{"compound": "amorphous Si75Y18C7 oxynitride with 55% N", "method": "ML-r²SCAN with HSE06's shift", "remark": "a learned potential made the glass; this method failed a lab check", "estimated E_g (Tauc) [eV]": 4.57}
{"compound": "amorphous 67SiO₂–13.6P₂O₅–13.6TiO₂–5.7BaO (mol%)", "method": "ML-r²SCAN with HSE06's shift", "remark": "a learned potential made the glass; this method failed a lab check", "estimated E_g (Tauc) [eV]": 4.63}
{"compound": "amorphous 67SnO₂–28.3ZrO₂–4.7La₂O₃ (mol%)", "method": "ML-r²SCAN with HSE06's shift", "remark": "a learned potential made the glass; this method failed a lab check", "estimated E_g (Tauc) [eV]": 3.40}
{"compound": "amorphous Si21As29Se50", "method": "ML-r²SCAN with HSE06's shift", "remark": "a learned potential made the glass; this method failed a lab check", "estimated E_g (Tauc) [eV]": 1.86}
{"compound": "amorphous 38.9Al₂O₃–22.2MgO–22.2HfO₂–16.7TeO₂ (mol%)", "method": "ML-r²SCAN with HSE06's shift", "remark": "a learned potential made the glass; this method failed a lab check", "estimated E_g (Tauc) [eV]": 4.67}
{"compound": "a-Ge₂₃Te₄₆S₃₁", "method": "ML-r²SCAN with HSE06's shift", "remark": "a learned potential made the glass; this method failed a lab check", "estimated E_g (Tauc) [eV]": 0.87}
{"compound": "amorphous Ta73Ba27 oxide", "method": "ML-r²SCAN with HSE06's shift", "remark": "a learned potential made the glass; this method failed a lab check", "estimated E_g (Tauc) [eV]": 4.89}
{"compound": "amorphous Zr67Cu33 oxide", "method": "ML-r²SCAN with HSE06's shift", "remark": "a learned potential made the glass; this method failed a lab check", "estimated E_g (Tauc) [eV]": 4.24}